Properties predicted by machine learning (not first-principles results).

(100) Cr$_{8}$Co$_{4}$C$_{9}$ surface (P$\bar{4}$2$_{1}$m, tetragonal)
functional: ML-r²SCAN
adsorption energy of H by r2SCAN: -0.71 eV

(10$\bar{1}$1) NaCa$_{3}$PtO$_{6}$ surface (R$\bar{3}$c, rhombohedral)
functional: ML-r²SCAN
adsorption energy of H2O by r2SCAN: -1.24 eV

(11$\bar{2}$1) Ta$_{7}$WSi$_{16}$ surface (P3$_{1}$21, trigonal)
functional: ML-r²SCAN
adsorption energy of OH by r2SCAN: -1.46 eV

Gd2Ni2Al (Immm), (112) surface
functional: ML-RPBE
adsorption energy of H by RPBE: -0.58 eV

(110) Fe$_{8}$Si surface (I4/mmm, tetragonal)
functional: an ML model of the study of adsorption in HSE06+D4 (starting from r2SCAN's structures)
adsorption energy of H by HSE06+D4: -0.95 eV

(001) AgAu$_{5}$Al$_{2}$ surface (Immm, orthorhombic)
functional: an ML model of the study of adsorption in HSE06 (starting from r2SCAN's structures)
adsorption energy of NH3 by HSE06: -0.67 eV

(105) Zr$_{6}$CoZn$_{5}$ surface (Immm, orthorhombic)
functional: ML-BEEF-vdW, on RPBE's structures
adsorption energy of H by BEEF-vdW: -0.91 eV

SiAsCl3 (P21/c), (12-2) surface
functional: an ML model of the study of adsorption in HSE06 (starting from r2SCAN+rVV10's structures)
adsorption energy of CO by HSE06: -0.03 eV

Mg3Se6AgIn2 (P3), (10-11) surface
functional: ML-RPBE
adsorption energy of Cl by RPBE: -0.71 eV

Ho5Zn12Cu3S22 (R-3m), (0001) surface
functional: ML-BEEF-vdW, on RPBE's structures
adsorption energy of O by BEEF-vdW: 1.59 eV

(102) La$_{2}$Al$_{3}$CuBr$_{16}$ surface (P2$_{1}$2$_{1}$2$_{1}$, orthorhombic)
functional: ML-RPBE
adsorption energy of H by RPBE: 0.54 eV

(001) Y$_{2}$Pd$_{2}$Cu surface (C2/m, monoclinic)
functional: ML-RPBE
adsorption energy of N by RPBE: -0.62 eV

(100) V$_{6}$CoGa surface (Pm$\bar{3}$, cubic)
functional: an ML model of the study of adsorption in HSE06+D4 (starting from r2SCAN's structures)
adsorption energy of H by HSE06+D4: -1.21 eV

CrP (Pnma), (011) surface
functional: ML-r²SCAN
adsorption energy of H by r2SCAN: -0.31 eV

(0001) Hf$_{2}$Se$_{3}$ surface (P$\bar{3}$1c, trigonal)
functional: ML-r²SCAN
adsorption energy of F by r2SCAN: -3.00 eV

(11$\bar{2}$0) Nb$_{5}$Mn$_{3}$ surface (P6$_{3}$/mcm, hexagonal)
functional: ML-BEEF-vdW, on RPBE's structures
adsorption energy of H by BEEF-vdW: -0.85 eV

(0001) TmAgAl$_{2}$ surface (R$\bar{3}$m, rhombohedral)
functional: ML-RPBE
adsorption energy of C by RPBE: 2.26 eV

(110) Mo$_{3}$Al$_{2}$C surface (P4$_{1}$32, cubic)
functional: ML-RPBE
adsorption energy of O by RPBE: -1.33 eV

(100) ScTe surface (Fm$\bar{3}$m, cubic)
functional: ML-RPBE
adsorption energy of N by RPBE: -0.05 eV

(11$\bar{2}$3) Nb$_{4}$VCo$_{3}$N surface (R$\bar{3}$m, rhombohedral)
functional: an ML model of the study of adsorption in HSE06+D4 (starting from r2SCAN's structures)
adsorption energy of CO by HSE06+D4: -3.10 eV

MoNiPt2 (I4/mmm), (112) surface
functional: ML-r²SCAN
adsorption energy of H2O by r2SCAN: -0.83 eV

(12$\bar{2}$) Zr$_{6}$Si$_{11}$ surface (P2$_{1}$/m, monoclinic)
functional: ML-RPBE
adsorption energy of O by RPBE: -1.61 eV

(110) MgBe surface (Pm$\bar{3}$m, cubic)
functional: ML-r²SCAN
adsorption energy of H by r2SCAN: -0.50 eV

(103) Zr$_{4}$TiIn$_{3}$ surface (I4/mmm, tetragonal)
functional: an ML model of the study of adsorption in HSE06 (starting from r2SCAN's structures)
adsorption energy of Cl by HSE06: -2.77 eV